The following values are all machine-learning estimates of the named functional's results, rather than calculations or measurements. Some random noise has been added.

For a system consisting of an interstitial W atom at the interface between BaSi (relaxed from COD 2311051) and Si (100) (remark: an idealized interface), the ML-predicted DFT-r2SCAN interface segregation energy (referenced to the dopant inside the semiconductor, negative if the best interface site attracts it) is -1.8 eV.
The ML-predicted DFT-HSE06 binding energy E_b (isolated defects minus complex) for neutral defects for a substitutional Na atom paired with the Na interstitial (Na_Ge–Naᵢ) in Ge is 1.5 eV.
In the ML-predicted DFT-r2SCAN description of an overlayer of Cu (111) on lithium niobate-structured LiNbO₃ (11-20) with 2.4 atoms of Cl per square nanometre at the buried interface (remark: not checked against measurements), the relaxed work of separation is 0.27 J m⁻².
For substitutional Mg in the interfacial region of Ti/Si (100) (remark: an idealized interface), the best-site segregation energy (interface minus semiconductor interior) expected from ML-predicted DFT-r2SCAN is about -3.0 eV.
The short answer is that the ML-predicted DFT-HSE06 interstitial trapping energy (energy before capture minus energy after, neutral charge states throughout) for a vacant site bordered by two N in substitutional positions in diamond cubic Si with an interstitial Na atom attached is about 3.52 eV.
With the ML-predicted r²SCAN+rVV10 functional, the relaxed adhesion energy (work per area to split the interface, minimized over which surface keeps the impurity) for rock salt-structured LiF (110) coated with In (101), with Si impurities at 5.2e14 cm⁻² at the boundary (remark: this method failed a lab check: a work of adhesion's change between two substrates) works out to 0.5 J m⁻².
Based on ML-predicted DFT-HSE06, the association energy (energy cost of separating the pair) for neutral defects for Ag on Zr's site next to S on O's site in monoclinic ZrO2 (P21/c) is estimated at 2.0 eV.
For a single Sb atom replacing Si at the interface of Si (100) with an overlayer of BaSi (remark: an idealized interface), the ML-predicted DFT-r2SCAN segregation energy (dopant energy at the best interface site minus that inside the semiconductor) is -1.8 eV.
The interfacial dopant segregation energy that ML-predicted DFT-r2SCAN assigns to an interstitial Ru atom at the interface that SiGe₃ (001) forms with amorphous ZrO₁.₇₁N₀.₁₉ (remark: an idealized interface; a learned potential made the glass) is about -1.3 eV.
For reference, the ML-predicted r²SCAN+rVV10 relaxed work of separation (cost per unit area of detaching the film, with the impurity on the more favourable face) for CoAl (110) on TiO₂ (101) (rutile type) with 1.2e15 atoms/cm² of F where the two meet (remark: this method failed a lab check: a work of adhesion's change between two substrates) is 0.9 J m⁻².
Property: binding energy (positive if they attract) (between neutral defects); system: a Cl–N defect pair (Cl_{i}–N_{Ge}) in Ge; ML-predicted DFT-HSE06 value: about 2.4 eV.
[ML-predicted DFT-HSE06] The pairing energy (neutral pair from neutral constituents, positive = bound) for a zinc interstitial adjacent to tungsten on a lattice site (Zn_{i}–W_{Si}) in Si-I is 2.0 eV.
Going by ML-predicted DFT-r2SCAN, the interface segregation energy for B occupying one Si site in the interfacial region of ScGe (CrB type)/Si (110) (remark: an idealized interface) should be -1.13 eV.
Estimated binding energy Eb (neutral defects, positive if bound) for a vacancy of Mo next to Mg on Mo's site in 2H-MoS2 (P63/mmc) (ML-predicted DFT-HSE06): 0.02 eV.
Here the relaxed film-substrate work of separation for Co (0001) on Pt-ended delafossite-structured PtCoO₂ (0001) with 6.3e14 atoms/cm² of H where the two meet (remark: this method has passed no lab check, and failed one on pairs that react) is given by ML-predicted r²SCAN+rVV10 as 4.14 J m⁻².
In the ML-predicted DFT-r2SCAN description of the Rh (001)/orthorhombic perovskite-structured CaTiO₃ (100) junction incorporating a sheet density of 6.1e14 Cl atoms per cm² (remark: not checked against measurements), the work of adhesion (energy per area to part the interface into relaxed surfaces, leaving the impurity where the energy is lower) is 0.17 J m⁻².
For a system consisting of the Co (0001)/bixbyite-structured Y₂O₃ (110) junction incorporating an amount of F equivalent to 1/3 ML (remark: not checked against measurements), the ML-predicted DFT-r2SCAN impurity-modified work of separation is about 1.4 J m⁻².
